Estimates for ideal, clean interfaces

1. Fm-3m Rh(110) on Pnma Sn2S3(001): ML-r²SCAN+rVV10 (remark: this method failed a lab check: work of separation) work of separation 2.25 J/m²
2. Pt(001) bonded to Ta$_{3}$N$_{5}$(011): ML-r²SCAN+rVV10 (remark: this method failed its lab check) work of separation 2.33 J/m²
3. Cu$_{3}$Sn(021) [Pmmn] covered by YSi$_{2}$(10-10) [P6/mmm]: ML-r²SCAN+rVV10 work of separation 1.97 J/m²
4. MgAl$_{2}$O$_{4}$(111) [Fd-3m] covered by NdB$_{6}$(111) [Pm-3m]: ML-r²SCAN+rVV10 (remark: this method failed a lab check: work of separation) work of separation 2.16 J/m²
5. I4/mmm Pa(110) on Pmc21 InGaN2(010) [wurtzite (10-10)]: ML-r²SCAN+rVV10 (remark: this method failed a lab check: work of separation) work of separation 3.89 J/m²
6. CuZn(110) on TaN-ended Ta2N(−12−11) (ε-Fe2N structure): ML-r²SCAN+rVV10 (remark: this method has passed no lab check, and failed one on pairs that react) work of separation 3.09 J/m²
7. Ir(110) [Fm-3m] covered by Cu(110) [Fm-3m]: ML-r²SCAN+rVV10 work of separation 4.26 J/m²
8. P42/mnm Bi2MgO6(100) on Pbca HfO2(001): ML-r²SCAN+rVV10 work of separation 2.01 J/m²